A fitted model's guesses

monolayer PtSe2 on Td-WTe2 by ML-r2SCAN+rVV10 with HSE06 band edges (remark: this method failed a lab check) => electron barrier 0.74 eV
1L-GaS on a vanadium(100) electrode by ML-r2SCAN+rVV10 with HSE06 band edges (remark: this method failed a lab check) => electron barrier 1.78 eV
1L-ZrSe$_3$ on a zirconium silicon telluride electrode by ML-r2SCAN+rVV10 with HSE06 band edges (remark: this method failed a lab check) => electron barrier 0.41 eV
1L-PtTe$_2$ on a PtTe electrode by ML-r2SCAN+rVV10 with HSE06 band edges (remark: this method failed a lab check) => electron barrier 0.79 eV
1L-GaTe on a dicalcium nitride electrode by ML-r2SCAN+rVV10 with HSE06 band edges (remark: this method failed a lab check) => electron barrier 0.48 eV
1L-GaTe on a cadmium(10-10) electrode by ML-r2SCAN+rVV10 with HSE06 band edges (remark: this method failed a lab check) => electron barrier 0.53 eV
monolayer PtSe2 on Ag(111) by ML-r2SCAN+rVV10 with HSE06 band edges (remark: this method failed a lab check) => electron barrier 0.73 eV
1L-WSi$_2$N$_4$ on a niobium carbide (100) electrode by ML-r2SCAN+rVV10 with HSE06 band edges (remark: this method failed a lab check) => electron barrier 0.48 eV
1L-SnS$_2$ on a ruthenium(10-11) electrode by ML-r2SCAN+rVV10 with HSE06 band edges (remark: this method failed a lab check) => electron barrier 0.84 eV
monolayer Sb2Te3 on VN(100) by ML-r2SCAN+rVV10 with HSE06 band edges (remark: this method failed a lab check) => electron barrier -0.31 eV
1L-SnSe$_2$ on a tungsten(100) electrode by ML-r2SCAN+rVV10 with HSE06 band edges (remark: this method failed a lab check) => electron barrier 0.29 eV
1L-BiOBr on a dicalcium nitride electrode by ML-r2SCAN+rVV10 with HSE06 band edges (remark: this method failed a lab check) => electron barrier -0.67 eV
1L-HfSe$_2$ on a ruthenium(10-11) electrode by ML-r2SCAN+rVV10 with HSE06 band edges (remark: this method failed a lab check) => electron barrier 0.29 eV
monolayer PbI2 on Pd(111) by ML-r2SCAN+rVV10 with HSE06 band edges (remark: this method failed a lab check) => electron barrier 0.66 eV
1L-HfSe$_2$ on a tantalum carbide (100) electrode by ML-r2SCAN+rVV10 with HSE06 band edges (remark: this method failed a lab check) => electron barrier 0.19 eV
1L-PtSe$_2$ on a tin(101) electrode by ML-r2SCAN+rVV10 with HSE06 band edges (remark: this method failed a lab check) => electron barrier 0.73 eV
1L-GaTe on an yttrium(0001) electrode by ML-r2SCAN+rVV10 with HSE06 band edges (remark: this method failed a lab check) => electron barrier 1.00 eV
1L-PtSe$_2$ on a cobalt(10-10) electrode by ML-r2SCAN+rVV10 with HSE06 band edges (remark: this method failed a lab check) => electron barrier 1.10 eV
monolayer Bi2Se3 on AuIn2(111) by ML-r2SCAN+rVV10 with HSE06 band edges (remark: this method failed a lab check) => electron barrier -0.85 eV
1L-WSe$_2$ on a titanium diselenide electrode by ML-r2SCAN+rVV10 with HSE06 band edges (remark: this method failed a lab check) => electron barrier 1.80 eV
1L-PbI$_2$ on a zirconium nitride (100) electrode by ML-r2SCAN+rVV10 with HSE06 band edges (remark: this method failed a lab check) => electron barrier 0.45 eV
1L-h-BN on a vanadium diselenide electrode by ML-r2SCAN+rVV10 with HSE06 band edges (remark: this method failed a lab check) => electron barrier 3.90 eV
1L-WSi$_2$N$_4$ on a PtTe electrode by ML-r2SCAN+rVV10 with HSE06 band edges (remark: this method failed a lab check) => electron barrier 1.73 eV
1L-SnS on a rhenium(0001) electrode by ML-r2SCAN+rVV10 with HSE06 band edges (remark: this method failed a lab check) => electron barrier 0.91 eV
1L-BiOCl on a Ti$_3$C$_2$Cl$_2$ electrode by ML-r2SCAN+rVV10 with HSE06 band edges (remark: this method failed a lab check) => electron barrier -0.02 eV
monolayer HfSe2 on 1T-TaSe2 by ML-r2SCAN+rVV10 with HSE06 band edges (remark: this method failed a lab check) => electron barrier 0.32 eV
monolayer HfS2 on Zn(0001) by ML-r2SCAN+rVV10 with HSE06 band edges (remark: this method failed a lab check) => electron barrier 0.27 eV
monolayer PtTe2 on W(100) by ML-r2SCAN+rVV10 with HSE06 band edges (remark: this method failed a lab check) => electron barrier 1.22 eV
1L-BiOI on a zirconium carbide (100) electrode by ML-r2SCAN+rVV10 with HSE06 band edges (remark: this method failed a lab check) => electron barrier -0.48 eV
1L-WSi$_2$N$_4$ on a nickel disilicide (111) electrode by ML-r2SCAN+rVV10 with HSE06 band edges (remark: this method failed a lab check) => electron barrier 1.47 eV
1L-SnS on an yttrium(10-10) electrode by ML-r2SCAN+rVV10 with HSE06 band edges (remark: this method failed a lab check) => electron barrier 0.84 eV
monolayer WSi2N4 on TiC(100) by ML-r2SCAN+rVV10 with HSE06 band edges (remark: this method failed a lab check) => electron barrier 1.39 eV